Surrogate-model predictions

Within ML-estimated HSE06 hybrid DFT, C on As's site next to In on Ga's site in zinc-blende GaAs in F-43m is found to have a complex binding energy for neutral defects (positive if bound) of 0.07 eV.

Within estimated HSE06 hybrid DFT, the (In(Al) + Beᵢ) complex in wurtzite aluminum nitride is found to have a complex binding energy for neutral defects (positive if bound) of 0.32 eV.

Within surrogate HSE06 hybrid DFT, the (v(C) + Clᵢ) complex in 3C-silicon carbide in F4̄3m is found to have a complex binding energy for Fermi level in the middle of the gap (positive if bound) of 1.78 eV.

Within surrogate HSE06 hybrid DFT, Hf on Zr's site next to Ta on Si's site in ZrSiO4 in I41/amd is found to have a complex binding energy for Fermi level in the middle of the gap (positive if bound) of 0.12 eV.